1. NbBaPtAl (P4mm): ML-r²SCAN free-carrier plasma frequency 3.30 eV